Neural-network predictions for real and hypothetical materials (not simulated directly):

crystal & method & remark & ideal work of separation (W$_{sep}$) [J/m^2] \\
\hline
film of hexagonal Be(0001) on orthorhombic CaSnO$_{3}$(010) & ML-r²SCAN+rVV10 & this method failed a lab check & 2.22 \\
film of antiferroelectric PbZrO$_{3}$(011) on tetragonal AgGaSe$_{2}$(103) & ML-r²SCAN+rVV10 & this method failed a lab check & 0.96 \\